Surrogate-model predictions

- θ-Al2O3 (C2/m), S on O's site next to Ta on Al's site: ML-predicted hybrid DFT (HSE06) Eb for S_O× + Ta_Al•• -> (S_O–Ta_Al)•• (positive = bound) 0.09 eV
- ordered Hf₀.₅Zr₀.₅O₂ (Pc), complex of boron incorporated on the zirconium sublattice and tantalum incorporated on the hafnium sublattice, compositionally ordered alloy: ML-hybrid DFT (HSE06) Eb for neutral pair from neutral constituents (positive = bound) 4.02 eV
- diamond-cubic germanium (Fd3̄m), complex of a substitutional aluminum dopant and an interstitial nitrogen atom: ML-predicted hybrid DFT (HSE06) (remark: shallow levels aren't counted) E_CBM - E(0/-) 0.03 eV
- SiC (F-43m), Mg migration by the vacancy mechanism, 3C, on C's site, paired with a vacancy of C, charge -1: ML-predicted DFT (r2SCAN) migration barrier 4.89 eV
- o-hafnium dioxide (Pca2₁), complex of selenium incorporated on the oxygen sublattice and a vacant hafnium site: ML-estimated hybrid DFT (HSE06) Eb for neutral pair from neutral constituents (positive = bound) 5.48 eV
- monoclinic ZrO2 (P21/c), Nb on Zr's site next to interstitial Cr: ML-estimated hybrid DFT (HSE06) (remark: shallow levels aren't counted) E(+/0) - E_VBM 3.88 eV